Compound & Symmetry & System & Theory & Remark & Ionization energy [eV] \\
\hline
(001) Ni$_{3}$O$_{8}$Ta$_{2}$ surface & P$\bar{1}$ & from the bulk band edges & ML-DFT-r2SCAN & - & 6.23 \\
(10$\bar{1}$1) CsS$_{2}$Tm surface & R$\bar{3}$m & from the bulk band edges & ML-DFT-HSE06 & 4f levels left out & 4.53 \\
(105) KLaSTe surface & I4/mmm & from the bulk band edges & ML-DFT-HSE06 & - & 4.81 \\
(100) ordered Mg$_{0.5}$Zn$_{0.5}$S surface & Pna2$_{1}$ & from the bulk band edges & ML-DFT-HSE06 & - & 7.06 \\
(010) B$_{6}$Ba$_{3}$O$_{16}$Si$_{2}$ surface & P$\bar{1}$ & from the bulk band edges & ML-DFT-HSE06 & - & 6.72 \\
(100) S$_{2}$SnSr$_{2}$Te$_{2}$ surface & P2$_{1}$/m & from the bulk band edges & ML-DFT-HSE06 & - & 5.12 \\
(10$\bar{1}$1) F$_{6}$NaRuTl surface & P312 & from the bulk band edges & ML-DFT-r2SCAN & - & 5.72 \\
(001) In$_{2}$O$_{3}$ surface & C2/m & from the bulk band edges & ML-DFT-HSE06 & - & 8.30 \\
(11$\bar{2}$4) KO$_{6}$TaTe surface & P$\bar{3}$1c & from the bulk band edges & ML-DFT-r2SCAN & - & 7.52 \\
(10$\bar{1}$0) CaFeH$_{8}$Mg$_{2}$ surface & P$\bar{3}$m1 & from the bulk band edges & ML-DFT-r2SCAN & - & 4.39 \\
WTeSe & Cmm2 & (100) surface, from the bulk band edges & ML-DFT-HSE06 & - & 5.05 \\
(001) Br$_{5}$ClCs$_{2}$Ru surface & I4mm & from the bulk band edges & ML-DFT-HSE06 & - & 6.30 \\
(101) CdCuF$_{4}$ surface & C2/c & from the bulk band edges & ML-DFT-HSE06 & - & 9.19 \\
BeGeP2 & I-42d & (110) surface, from the bulk band edges & ML-DFT-HSE06 & - & 5.81 \\
Zn2TiO4 & I4/mmm & (100) surface, from the bulk band edges & ML-DFT-r2SCAN & - & 5.95 \\
CdSO4 & Cmcm & (112) surface, from the bulk band edges & ML-DFT-r2SCAN & - & 8.18 \\
Y2Se3 & Pnma & (101) surface, from the bulk band edges & ML-DFT-HSE06 & - & 5.93 \\
(010) Se$_{2}$TeZn$_{3}$ surface & Fdd2 & from the bulk band edges & ML-DFT-HSE06 & - & 5.97 \\
Te2O3H2 & P-1 & (010) surface, from the bulk band edges & ML-DFT-HSE06 & - & 6.41 \\
(110) Fe$_{3}$O$_{3}$S$_{2}$Sr$_{2}$ surface & Pbam & from the bulk band edges & ML-DFT-HSE06 & - & 4.72 \\
Tl2Ge2O7 & C2/m & (110) surface, from the bulk band edges & ML-DFT-r2SCAN & - & 7.51 \\
NaTaF6 & R-3 & (01-12) surface, from the bulk band edges & ML-DFT-r2SCAN & - & 10.55 \\
(100) CoO$_{6}$Ra$_{2}$W surface & P2$_{1}$/c & from the bulk band edges & ML-r2SCAN+U & - & 3.62 \\
SrSe & Fm-3m & (100) surface, from the bulk band edges & ML-r2SCAN+rVV10 & - & 4.82 \\
(001) BaO$_{3}$Sc surface & C2/m & from the bulk band edges & ML-DFT-HSE06 & - & 4.06 \\
(0001) ClF$_{6}$Ru surface & R$\bar{3}$ & from the bulk band edges & ML-DFT-r2SCAN & - & 8.60 \\
CsCON4H & P-1 & (010) surface, from the bulk band edges & ML-DFT-HSE06 & - & 5.65 \\
(0001) BiLi$_{3}$S$_{3}$ surface & R$\bar{3}$ & from the bulk band edges & ML-DFT-HSE06 & - & 5.06 \\
PbTeO3 & P21/m & (20-1) surface, from the bulk band edges & ML-DFT-r2SCAN & - & 5.49 \\
(010) Cl$_{2}$O$_{6}$Pt surface & P2$_{1}$/c & from the bulk band edges & ML-DFT-HSE06 & - & 9.28 \\
Sc2CaO4 & C2/m & (100) surface, from the bulk band edges & ML-DFT-r2SCAN & - & 5.33 \\
(001) K$_{3}$MoO$_{5}$ surface & P$\bar{1}$ & from the bulk band edges & ML-DFT-r2SCAN & - & 4.48 \\